Estimates for ideal, clean interfaces

formula  method  remark  work of separation [J/m²]
Im-3m Mo(100) on Fm-3m Al(110)  ML-estimated r2SCAN+rVV10  -  4.58
pyrochlore bismuth ruthenate (111)/bcc lithium(110)  ML-estimated r2SCAN+rVV10  -  3.22
palladium(001)/wurtzite-type zinc oxide (11−20)  ML-estimated r2SCAN+rVV10  this method failed a lab check: a work of adhesion's change between two substrates  1.54
P-6m2 TaN(10-10) on Fd-3m PrMg2(100)  ML-estimated r2SCAN+rVV10  -  2.38
trigonal Hf2N2S(01-11)/trigonal magnesium iodide (0001)  ML-estimated r2SCAN+rVV10  -  0.23
cubic MgAg(100)/orthorhombic calcium bromide (110)  ML-estimated r2SCAN+rVV10  this method failed a lab check: work of separation  0.28
tetragonal ditungsten boride (001)/tetragonal zinc tin phosphide (100)  ML-estimated r2SCAN+rVV10  this method failed a lab check: work of separation  3.36
orthorhombic zirconium monosilicide (001)/orthorhombic yttrium orthoaluminate (100)  ML-estimated r2SCAN+rVV10  this method failed a lab check: work of separation  2.07